# Output of a DFT surrogate for materials that may not exist (not first-principles results)

crystal & space group & theory & result \\
\hline
MgSi5 & No. 12 & ML-r²SCAN & free-carrier plasma frequency 2.43 eV \\
La2ZrPdGe4 & Amm2 & ML-r²SCAN & free-carrier plasma frequency 2.82 eV \\
Sr8PdAg2 & No. 12 & ML-r²SCAN & free-carrier plasma frequency 2.19 eV \\
Sc3Ta2Nb5In5 & No. 198 & ML-r²SCAN & free-carrier plasma frequency 1.89 eV \\
NbMn2Pt9 & No. 123 & ML-r²SCAN & free-carrier plasma frequency 3.92 eV \\
Pu3Sb2S & No. 71 & ML-r2SCAN+rVV10, from the Fermi surface & average unscreened plasma frequency 1.49 eV \\
ScAl3Ir2PdPt14 & No. 38 & ML-r²SCAN & free-carrier plasma frequency 3.50 eV \\
Ca11Ga4P3Rh5Au4 & No. 160 & ML-r²SCAN & free-carrier plasma frequency 2.32 eV \\